ML-r²SCAN predicts that La4Pt3Au (Pmm2) has a stiffness coefficient c13 of 68 GPa.

ML-r²SCAN+rVV10 and r²SCAN gives MgCdTe2 (P-4m2) a stiffness coefficient c13 of 36 GPa.

ML-r²SCAN gives Au4SnSb (P1) a stiffness coefficient c13 of 77 GPa.

ML-r²SCAN+rVV10 predicts that MgGa2GeTe4 (I-42m) has a stiffness coefficient c13 of 29 GPa.

ML-r²SCAN gives HfScAgPd (P4mm) a stiffness coefficient c13 of 101 GPa.

ML-r²SCAN predicts that Co6AlGe (P4/mmm) has a stiffness coefficient c13 of 156 GPa.

ML-r²SCAN predicts that BaLa5Ga3 (Pmc21) has a stiffness coefficient c13 of 24 GPa.

ML-r²SCAN predicts that Ti2MnCo (P4/mmm) has a stiffness coefficient c13 of 91 GPa.

ML-r²SCAN predicts that MgZr3Ru2 (P4/mmm) has a stiffness coefficient c13 of 75 GPa.

ML-r²SCAN gives Ca16Tl21Cd3Ga8Pt16 (P-62m) a stiffness coefficient c13 of 47 GPa.

ML-r²SCAN gives CaHf(AsO4)2 (P-3) a stiffness coefficient c13 of 21 GPa.

ML-r²SCAN+U predicts that NiV3O8 (Cm) has a stiffness coefficient c13 of 99 GPa.

ML-r²SCAN+U gives CuMnSc2O6 (P21/c) a stiffness coefficient c13 of 118 GPa.

ML-r²SCAN+U gives LiPuF6 (I4/mmm) a stiffness coefficient c13 of 21 GPa.

ML-r²SCAN+U predicts that CaMn(CO3)2 (R-3) has a stiffness coefficient c13 of 67 GPa.

ML-r²SCAN gives GeSO3 (P21/m) a stiffness coefficient c13 of 12 GPa.

ML-r²SCAN+rVV10 gives Ba5As4 (Cmce) a stiffness coefficient c13 of 22 GPa.

ML-r²SCAN gives Sr4Ca2Hg3O9 (Pc) a stiffness coefficient c13 of 50 GPa.

ML-r²SCAN+rVV10 predicts that Sn9H18Ta4O6 (P1) has a stiffness coefficient c13 of 18 GPa.

ML-r²SCAN+U gives MgP2O6 (C2/c) a stiffness coefficient c13 of 43 GPa.

ML-r²SCAN+rVV10 and r²SCAN predicts that Te4Se (P3121) has a stiffness coefficient c13 of 14 GPa.

ML-r²SCAN gives Nb2Th3N4 (P-3m1) a stiffness coefficient c13 of 134 GPa.

ML-r²SCAN predicts that Ca3Pt7Zn2 (R-3m) has a stiffness coefficient c13 of 93 GPa.

ML-r²SCAN predicts that Hf3As (P42/n) has a stiffness coefficient c13 of 91 GPa.

ML-r²SCAN+rVV10 predicts that CaAsTe4 (P2/m) has a stiffness coefficient c13 of 25 GPa.

ML-r²SCAN predicts that CaP4Ir (Pmma) has a stiffness coefficient c13 of 56 GPa.

ML-r²SCAN+rVV10 and r²SCAN gives Sr3Sb2P (P2) a stiffness coefficient c13 of 22 GPa.

ML-r²SCAN predicts that LiNi3B2 (Imma) has a stiffness coefficient c13 of 127 GPa.

ML-r²SCAN+rVV10 predicts that Al2Si3Ni15Ge2Te12 (Cm) has a stiffness coefficient c13 of 41 GPa.

ML-r²SCAN predicts that Al12In3Ir5 (I41md) has a stiffness coefficient c13 of 94 GPa.

ML-r²SCAN predicts that LaWN3 (P-6) has a stiffness coefficient c13 of 87 GPa.

ML-r²SCAN+rVV10 predicts that BaLaCo2Al2 (P-3m1) has a stiffness coefficient c13 of 28 GPa.